ML estimates for real and hypothetical materials (not simulated directly)

rhombohedral LaAlO₃(112̄0) on an orthorhombic Pb₃O₄(100) substrate | ML-r2SCAN+rVV10 (remark: this method failed a lab check) | work of separation 1.24 J m⁻²
GaAsSb (87.5% Sb)/In₀.₈₇₅Al₀.₁₂₅As₀.₁₈₇₅P₀.₈₁₂₅ heterostructure, strained to GaAs₀.₄₃₇₅Sb₀.₅₆₂₅ (001) | ML-HSE06 with spin–orbit coupling (remark: this method failed a lab check) | band offset CBM(In₀.₈₇₅Al₀.₁₂₅As₀.₁₈₇₅P₀.₈₁₂₅) − CBM(GaAs₀.₁₂₅Sb₀.₈₇₅) -0.35 eV
P63/mmc Mg(10-10) on Pm-3m Ca3SnO(110) | ML-r2SCAN+rVV10 (remark: this method failed a lab check) | work of separation 0.86 J m⁻²
Pd(111)/1L SnSe contact | ML-r2SCAN+rVV10 | rigid work of separation 1.95 J m⁻²